Please note that all values here are machine-learned estimates of the indicated method's results, not actual calculations or measurements. Some random noise has been added.

Note that the ML-estimated r2SCAN interfacial segregation energy (energy at the preferred interface site, taking the semiconductor interior as zero) for an extra gold atom between lattice sites at the boundary between SiGe(001) and a film of HfO1.22N0.52 (remark: an idealized interface; a learned potential made the glass) is -1.5 eV.
What does ML-estimated r2SCAN give for the interfacial segregation energy (energy at the preferred interface site, taking the semiconductor interior as zero) of a substitutional bismuth atom placed at the Ca5Ge3 (relaxed from COD 1525750)-on-Ge(001) interface (remark: an idealized interface)? -1.1 eV.
Entry for the magnesium-on-Si substitution sitting between the Au film and the Si(110) surface (remark: an idealized interface): ML-estimated r2SCAN best-site segregation energy (interface minus semiconductor interior) = about -2.96 eV.
Note on one hafnium atom in an interstitial position at the Ti0.8B0.2O1.63N0.18/SiGe(001) interface (remark: an idealized interface; a learned potential made the glass): interface segregation energy with ML-estimated r2SCAN is -3.6 eV.
The table lists the ML-estimated r2SCAN segregation energy per dopant atom for the NbIr/Si(110) heterointerface hosting substitutional phosphorus (remark: an idealized interface) as -1.12 eV.
For reference, the ML-estimated r2SCAN segregation energy per atom (most stable interface position minus a position inside the semiconductor) for substitutional nitrogen on the Si site at the interface of CoSi2 on SiGe(110) (remark: an idealized interface) is about -0.8 eV.
Result for palladium at an interstitial site at an interface site in the Tl (hcp)/SiGe(110) stack (remark: an idealized interface), ML-estimated r2SCAN level, interface segregation energy (lowest-energy interface site minus semiconductor bulk site): -1.42 eV.
Here the interfacial segregation energy for the tin-on-Ge substitution at the interface between Mo and Ge(001) (remark: an idealized interface) is given by ML-estimated r2SCAN as 0.0 eV.
If ML-estimated r2SCAN is used for a substitutional magnesium atom at the interface that Si(111) forms with NbCr2 (remark: an idealized interface), the resulting solute segregation energy (energy with the dopant at its preferred interface site less that with it in the semiconductor) is about -2.42 eV.
